## cubic Mn-Al compound Mn₅Al₈ in #217, single Al ↔ Mn site swap, charge: 0
ML-r2SCAN meta-GGA results
energy to exchange two nearby atoms: 0.25 eV

## Bi3AsSe3 in R3m, As and Bi on each other's sites, charge: 0
ML-r2SCAN meta-GGA results
energy to exchange two nearby atoms: 0.23 eV